This document contains no calculations or measurements, only machine-learned estimates of what each named method would give. Some random noise has been added.

Within the ML-predicted r2SCAN approximation, the relaxed adhesion energy (work per area to split the interface, minimized over which surface keeps the impurity) for an interface holding 1/3 ML of C between Ag(001) and Mo2N(001) (anti-anatase structure) (remark: not checked against measurements) takes the value 1.0 J/m2.
What does ML-predicted r2SCAN give for the segregation energy per dopant atom of substitutional Se on the Si site at the interface of Si(001) with an overlayer of K (bcc) (remark: an idealized interface)? about -2.5 eV.
Here the relaxed work of adhesion for NiAl(110) deposited over Cl impurities at 9.2e14 cm⁻² on B-ended ZrB2(0001) (aluminium diboride structure) (remark: this method has passed no lab check, and failed one on pairs that react) is given by ML-predicted r2SCAN+rVV10 as 0.6 J/m².
The value we adopt for the ML-predicted HSE06 binding energy (neutral pair relative to its separate neutral parts, positive if bound) of SiGe containing the N_i defect and Mg at a site normally held by Ge as nearest neighbours is about 1.9 eV.
ML-predicted HSE06 binding energy (drop in energy from two distant neutral defects to one neutral pair) for the Cr_i defect and the Pd_i defect side by side in monoclinic HfO2: 0.9 eV.
